Estimates for ideal, clean interfaces

Q: What does ML-r2SCAN+rVV10 give for P63/mmc Ru(10-11) on P6/mmm AlB2(0001)?
A: The ideal work of separation (W_sep) is 5.48 J m-2.

Q: What does ML-r2SCAN+rVV10 give for the P63/mmc SrCuAs(0001)/R3m InGaZnO4(11-20) interface?
A: The ideal work of separation (W_sep) is 1.19 J m-2.

Task: estimate the ML-r2SCAN+rVV10 result for Ce(111) on top of BaSO4(100) (baryte type) (remark: this method failed a lab check: a work of adhesion's change between two substrates).
Answer: separation work 0.99 J m-2

Q: What does ML-r2SCAN+rVV10 give for Fm-3m LaBi(100) on Fm-3m ThSe(100)?
A: The ideal work of separation (W_sep) is 0.73 J m-2.